Estimated by a model fitted to DFT

P4/nmm Ba2OTe(001) on R-3m BaTiF6(10-10) by ML-r2SCAN+rVV10 → work of separation 0.29 J/m²